Values estimated by a neural network for possibly hypothetical materials (not calculations):

Ba2SnTe4 in P21/c | ML-r2SCAN+rVV10 | effective mass (holes) 0.7 mₑ
orthorhombic AlGaN₂(010) [wurtzite (10-10)] covered by cubic Si(111) | ML-r2SCAN+rVV10 (remark: this method failed a lab check) | ideal work of separation (W_sep) 2.7 J/m²
Si in P63/mmc, interstitial Li | ML-DD-RSH-CAM (remark: further charges may be stable) | transition level ε(+/0) measured from the VBM 0.9 eV
bcc W(110)/rhombohedral InSe(0001) Schottky contact | ML-r2SCAN+rVV10 with HSE06 band edges (remark: this method failed a lab check) | Schottky barrier to the conduction band 0.6 eV
Ni₄Al in I4/m | ML-HSE06 | estimated band gap Eg 0.0 eV
amorphous Bi₂O₃-ZrO₂ (molar ratio 43.9:56.1) | ML-r2SCAN with HSE06's shift (remark: a learned potential made the glass; this method failed a lab check) | estimated Tauc-plot optical bandgap 3.4 eV
Ac₂PS in R3̄m | ML-r²SCAN | bulk resistivity at room temperature 18 micro-ohm cm
amorphous Se₇₉Ge₁₄Te₇ | ML-r2SCAN+rVV10 (remark: a learned potential made the glass) | Young's modulus (Y) 13 GPa
LaRh2 on 3C-SiC(110) | ML-r²SCAN | areal energy density of the interface 1.6 J/m²
InTi₄N₃ in P6₃/mmc | ML-r²SCAN | bulk resistivity at room temperature 54 micro-ohm cm
TiAl(101) on a LiF(001) (rock salt structure) substrate | ML-r2SCAN+rVV10 (remark: this method failed a lab check) | separation work 0.3 J/m²
TaCoSe₄ bilayer | ML-r2SCAN+rVV10 (remark: this method failed a lab check) | work of adhesion (Wad) 0.34 J/m²
K₄MgBr₆ in R3̄c | ML-r²SCAN | electronic part of the relative permittivity at the r²SCAN level 2.7
Zr(SeO₄)₂·4H₂O in Fddd | ML-r2SCAN+rVV10 | effective mass (holes) 8 mₑ
SrAl₂Te₄ in P4/nbm, at T = 300 K | ML-r2SCAN+rVV10 | monoisotopic lattice thermal conductivity 2.1 W/(m K)
amorphous S₄₀Se₃₃Si₁₇Ge₁₀ | ML-HSE06 (remark: a learned potential made the glass) | estimated bandgap energy with band tails omitted 2.9 eV
LaGaO3 in R-3c, Sn on Ga's site, in the growth that favours it most | ML-r2SCAN with HSE06 band edges (remark: further charges may be stable) | defect formation enthalpy with the Fermi energy at midgap 0.1 eV
CsKHfO₃ in C2/c | ML-r²SCAN | bulk modulus K 51 GPa
Dy₂OS₂ in P2₁/c | ML-r2SCAN0 (remark: without LO-TO splitting) | highest phonon wavenumber at q = 0 (without LO–TO splitting) 540 cm-1
AgC₃O₄N(001) slab in Pbca | ML-r²SCAN | ionization potential 6.2 eV
AlS bilayer | ML-r2SCAN+rVV10 (remark: this method failed a lab check) | work of adhesion (Wad) 0.23 J/m²
monolayer WSSe (Se side down) on Ru(0001) | ML-r2SCAN+rVV10 with HSE06 band edges (remark: this method failed a lab check) | Schottky barrier to the conduction band 1.0 eV
amorphous Si52H41N7 at 2.865 g/cm³ | ML-r2SCAN+rVV10 (remark: a learned potential made the glass) | Young's modulus (Y) 166 GPa
ZnV₃/a-Al₂O₃ | ML-r²SCAN (remark: a learned potential made the glass) | unrelaxed work of separation 1.6 J/m²
Be-doped W at 550 K | ML-r²SCAN | free energy of grain boundary segregation -1.9 eV
KAl₂GeAs in P3̄m1 | ML-r2SCAN+rVV10 | bulk modulus K 45 GPa
Ir₃O₃N₂ in Cmcm | ML-r2SCAN, quasi-harmonic to first order | r²SCAN orientation-averaged coefficient of linear thermal expansion at 300 K 4 ppm/K
Ta₂B on a Ga₂AsP(001) substrate | ML-r²SCAN | areal energy density of the interface 1.2 J/m²
F-43m NbFeSb(110) on Cmc21 Bi2GeO5(100), fit 2 | ML-r2SCAN+rVV10 with HSE06 band edges | valence band offset ΔEv (positive if lower in Bi₂GeO₅) 2.3 eV
a-SiO₂/a-HfO₂ interface with Ac–Eu oxide interlayer (cation ratio 50:50) | ML-r²SCAN (remark: a learned potential made the glass; this method failed a lab check; the HfO2 is largely crystalline) | Vth shift -0.55 V
ScHfB4 in P6/mmm, (0001) surface | ML-r²SCAN | work function 3.2 eV
monolayer GeSe on NiSi2(110) | ML-r2SCAN+rVV10 with HSE06 band edges (remark: this method failed a lab check) | Schottky barrier to the conduction band 1.1 eV